Estimates for ideal, clean interfaces

When cubic CsPbBr3(110) on tetragonal RuIn3(101) is calculated with surrogate r2SCAN+rVV10, the work of separation is 0.7 J m-2.

When I4/mmm NbGa3(001) on Fm-3m Co2MnSi(110) is calculated with surrogate r2SCAN+rVV10, the work of separation is 3.6 J m-2.